Machine-learning estimates, not calculations

{"compound": "Fm-3m Al(111) on Pm-3n V3Ge(100)", "method": "ML-estimated r²SCAN+rVV10", "work of separation W_sep [J m⁻²]": 3.3}
{"compound": "TiSi-ended Mn5Si3-type pentatitanium trisilicide (0001) with a tantalum(110) overlayer", "method": "ML-estimated r²SCAN+rVV10", "remark": "this method has passed no lab check, and failed one on pairs that react", "work of separation W_sep [J m⁻²]": 4.2}
{"compound": "indium(I) bromide (010) on top of Ba₂ZnBi₂(010)", "method": "ML-estimated r²SCAN+rVV10", "work of separation W_sep [J m⁻²]": 0.5}
{"compound": "niobium carbide (100) on top of V₈N(100)", "method": "ML-estimated r²SCAN+rVV10", "work of separation W_sep [J m⁻²]": 4.3}